Estimates, from a fitted model

K₂SBr₆ (ML-estimated C12: 13.3 GPa)